ML-r²SCAN predicts that the (332) surface of Nb4FeGe [P4/mcc] has an electron work function of 4.12 eV. ML-r²SCAN gives a-Ti0.43Sc0.29Si0.28O1.86 (remark: a learned potential made the glass) a ΔE_form of -3.12 eV atom⁻¹.